Wherever a method is named below, the value is a machine-learned estimate of what it would give, not a calculation or measurement. Some random noise has been added.

If ML-estimated DFT-r2SCAN is used for an interstitial H atom placed at the Sn (white tin)-on-SiGe (110) interface (remark: an idealized interface), the resulting segregation energy (energy change on moving the dopant from inside the semiconductor to its most stable interface site) is -1.1 eV.
This section concerns an interface between Pt3Sn and Ge (001) containing one W atom in an interstitial position (remark: an idealized interface), whose segregation energy per atom (most stable interface position minus a position inside the semiconductor) in ML-estimated DFT-r2SCAN is -3.3 eV.
The table lists the ML-estimated DFT-r2SCAN segregation energy (negative when the best interface site is more stable than a site inside the semiconductor) for the Gd/Si (001) heterointerface hosting a substitutional Sn atom (remark: an idealized interface) as about -0.32 eV.
The ML-estimated DFT-r2SCAN value of the best-site segregation energy (interface minus semiconductor interior) for one B atom in place of a host Ge atom at the interface of Lu5Si3 on Ge (001) (remark: an idealized interface) is -0.72 eV.
The segregation energy per atom (most stable interface position minus a position inside the semiconductor) obtained with ML-estimated DFT-r2SCAN for a single Ta interstitial at the Y2Au (relaxed from COD 2018284)/Ge (001) interface (remark: an idealized interface) is -1.87 eV.
The ML-estimated DFT-r2SCAN prediction for the segregation energy per atom (most stable interface position minus a position inside the semiconductor) of one Au atom in an interstitial position at the boundary between Si (111) and a film of Ir (fcc) (remark: an idealized interface) is -2.59 eV.
The value we adopt for the ML-estimated DFT-r2SCAN dopant segregation energy (best interface site relative to the semiconductor interior, negative if the interface is preferred) of the Mg_Ge substitutional defect placed at the Ta5Si3-on-Ge (001) interface (remark: an idealized interface) is -2.4 eV.
As for the Be_Si substitutional defect at the junction of ZrGe2 and Si (001) (remark: an idealized interface), the interface segregation energy with ML-estimated DFT-r2SCAN comes out at -1.3 eV.
For S on the Ge sublattice at the junction of Hf2Si (CuAl2 type) and Ge (001) (remark: an idealized interface), the interface segregation energy (referenced to the dopant inside the semiconductor, negative if the best interface site attracts it) at the ML-estimated DFT-r2SCAN level of theory is -3.4 eV.
For interstitial vanadium at the Ti5Si3 (Mn5Si3 type)/SiGe (001) interface (remark: an idealized interface), ML-estimated DFT-r2SCAN gives the segregation energy as -3.6 eV.
In the case of Ge occupying one Si site at the boundary between Si (001) and a film of Ta2AlC (remark: an idealized interface), the dopant segregation energy (positive if the dopant prefers the semiconductor interior to every interface site) from ML-estimated DFT-r2SCAN is about -0.1 eV.
For the interfacial segregation energy for an interface between ZrAg (relaxed from COD 1509569) and Si (001) containing Mg on a host lattice site (remark: an idealized interface), the ML-estimated DFT-r2SCAN value is -3.6 eV.
The ML-estimated DFT-r2SCAN functional places the interfacial segregation energy (energy at the preferred interface site, taking the semiconductor interior as zero) for one Ni atom in an interstitial position at the junction of Rh2P and SiGe (110) (remark: an idealized interface) at -1.7 eV.
